Estimated by a model fitted to DFT

La2Hf2O7(110) on NaCl(110) by ML-estimated r2SCAN+rVV10 -> separation work 0.6 J/m2